Formula, Theory, Remark, Ideal work of separation [J m-2]
R-3m LaCuO2(01-12) on P21/m TiS3(001), ML-r²SCAN+rVV10, this method failed a lab check, 0.44
P-3m1 MgBr2(0001) on Pna21 ZnCl2(010), ML-r²SCAN+rVV10, this method failed a lab check, 0.12
I4/mmm BaO2 (110) on P63mc ZnO (10-10), ML-r²SCAN+rVV10, this method failed a lab check, 0.96
Pnma CoB(210) on R-3m Bi2Se3(0001), ML-r²SCAN+rVV10, this method failed a lab check, 0.79